compound	space group	system	method	remark	transition level above valence band (+1/0) [eV]
ZnAg2SiS4	#7	Ni dopant on a Zn site	ML-DD-RSH-CAM	further charges may be stable	0.58
NbRb3PSe7	#2	Br dopant on a Se site	ML-r²SCAN+rVV10 with HSE06 band edges	further charges may be stable	0.82
MgSrAsI	#129	La dopant on a Sr site	ML-HSE06	further charges may be stable	2.23
La3SbO3	#12	Mn dopant on a Sb site	ML-DD-RSH-CAM	further charges may be stable	0.10
ordered ZnSn0.5Si0.5P2	#82	missing P atom	ML-r²SCAN with HSE06 band edges	further charges may be stable	0.90
YPt2TlS4	#31	Y on the Pt site	ML-HSE06	further charges may be stable	1.12
Sr3SiO5	#140	missing Si atom	ML-r²SCAN with HSE06 band edges	further charges may be stable	1.10
BaGaF5	P212121	Mg on Ga's site	ML-HSE06	further charges may be stable	1.06
MgZn2As2	P-3m1	Ga on Zn's site	ML-DD-RSH-CAM	further charges may be stable	0.91
Al10ZnO16	#160	Y dopant on an Al site	ML-HSE06	further charges may be stable	0.66
GeSb4S8	#216	Ge self-interstitial	ML-r²SCAN+rVV10 with HSE06 band edges	further charges may be stable	1.12
TiLu2S5	#12	S on the Lu site	ML-r²SCAN with HSE06 band edges	further charges may be stable	0.76
ordered CdSn0.5Ge0.5P2	#82	Al dopant on a Ge site	ML-r²SCAN with HSE06 band edges	further charges may be stable	0.01
CdS	#186	Y dopant on a Cd site	ML-DD-RSH-CAM	further charges may be stable	2.79
GaZn2AgSe4	#121	Si dopant on a Ga site	ML-HSE06	further charges may be stable	1.84
ordered Ga0.75Al0.25N	#215	Si dopant on a Ga site	ML-r²SCAN with HSE06 band edges	further charges may be stable	3.62
pectolite (NaCa2Si3O9H)	-	N dopant on an O site	ML-DD-RSH-CAM	further charges may be stable	1.91
CaAu2O4	I41/a	Cl on O's site	ML-DD-RSH-CAM	further charges may be stable	3.04
B4N	#166	missing B atom	ML-HSE06	further charges may be stable	0.44
ordered CdTe0.25Se0.5S0.25	#121	F dopant on a Te site	ML-HSE06	further charges may be stable	1.54
Sc2TeS2	#70	S on the Te site	ML-r²SCAN with HSE06 band edges	further charges may be stable	0.01
Au2O3	Fdd2	F on O's site	ML-HSE06	further charges may be stable	1.53
ZnGa2SiAs4	I-42m	Al on Ga's site	ML-r²SCAN+rVV10 with HSE06 band edges	further charges may be stable	0.01
Cd4ZnS5	R3m	V on Cd's site	ML-DD-RSH-CAM	further charges may be stable	2.04
Zn4Te3O	#55	O on the Zn site	ML-HSE06	further charges may be stable	0.14
VYRb2As2O9	#2	missing As atom	ML-r²SCAN with HSE06 band edges	further charges may be stable	1.20
wolframite NbInO4	-	W dopant on a Nb site	ML-DD-RSH-CAM	further charges may be stable	4.36
Mg3Sb2	P-3m1	Pd on Mg's site	ML-r²SCAN+rVV10 with HSE06 band edges	further charges may be stable	0.01
olivine-type Ca2SiSe4	-	La dopant on a Ca site	ML-HSE06	further charges may be stable	2.88
K2W2O7	P-1	interstitial K	ML-r²SCAN with HSE06 band edges	further charges may be stable	4.14
ordered In1.75Al0.25O3	#76	Al self-interstitial	ML-r²SCAN with HSE06 band edges	further charges may be stable	2.83
thiospinel Cr4FeCuS8	-	S on the Cu site	ML-HSE06	further charges may be stable	0.68